Crystal & Symmetry & Method & B$_{0}$ [GPa] \\
\hline
ScNiCu$_{2}$ & P4/mmm & ML-DFT (r2SCAN) & 134 \\
CoTi$_{6}$N$_{4}$ & Cmcm & ML-DFT (r2SCAN) & 236 \\
CsScHf$_{3}$O$_{8}$ & Cm & ML-DFT (r2SCAN) & 108 \\
Cu$_{2}$Mg$_{3}$S$_{4}$ & C2/c & ML-r2SCAN+rVV10 & 76 \\
Cu2Au6Al & C2/m & ML-DFT (r2SCAN) & 150 \\
HfTi$_{4}$N$_{4}$ & C2/c & ML-DFT (r2SCAN) & 240 \\
CrFe$_{6}$MoW$_{8}$ & Cmmm & ML-DFT (r2SCAN) & 256 \\
CdBa$_{3}$Se$_{4}$ & I$\bar{4}$2m & ML-r2SCAN+rVV10 & 36.1 \\